- AgNiTe4 [P2/m], (001) surface: ML-r2SCAN+rVV10 WF 4.90 eV
- UPb2Rb3Se6 [P2/m, no. 10]: ML-r2SCAN+rVV10 bulk elastic modulus 33.0 GPa
- HfNb3C3 [I4132], neutral C vacancy, C-rich: ML-DFT-r2SCAN energy of formation 1.98 eV
- InxAl1−xAs (x = 0.25)/Zn0.375Mg0.625S0.4375Se0.5625 heterojunction, pseudomorphic on Al0.5Ga0.5P(110): ML-HSE06+SOC (remark: this method failed a lab check) valence band lineup (first layer measured from the second layer) 1.59 eV
- Ibam SiS2(010) on I41/amd ZnCrO4(110): ML-r2SCAN+rVV10 (remark: this method failed a lab check) work of separation 0.19 J/m²
- Sc2SiSnO7 [Pmmn, no. 59]: ML-DFT-r2SCAN bulk elastic modulus 175 GPa
- Al2InFe [P4/mmm, no. 123]: ML-DFT-r2SCAN plasma frequency ω_p 4.20 eV
- rock-salt NbN(100)/cubic BaSnO3(100) interface: ML-r2SCAN+rVV10 (remark: this method failed a lab check) work of separation 2.38 J/m²
- Ta2SrS6 [P6_3/mcm, no. 193]: ML-DFT-r2SCAN Tr(κ_L)/3 of the isotopically pure material at room temperature (BTE, r2SCAN functional) 3.14 W/(m K)
- TlPdSc [Pbcm, no. 57], (001) facet: ML-DFT-r2SCAN WF 3.89 eV
- VPt3 on ZnO(0001): ML-DFT-r2SCAN specific interfacial energy 1.01 J/m²
- amorphous Ti0.73Nb0.21Pb0.06O2.04: ML-r2SCAN+rVV10 (remark: a learned potential made the glass) energy of formation from the elements -3.13 eV per atom